YInP₂ (P3m1, trigonal), (11-20) surface; ML-r2SCAN+rVV10; γ_surf: 0.95 J/m²
NbHf₂N₃ (P-3m1, trigonal), (10-13) surface; ML-r²SCAN; γ_surf: 1.90 J/m²
C4H6ClVN10 (P2/c), (010) surface; ML-r2SCAN+rVV10; γ_surf: 0.18 J/m²
Mg₆InSn₂ (Immm, orthorhombic), (011) surface; ML-GGA-PBEsol; γ_surf: 0.61 J/m²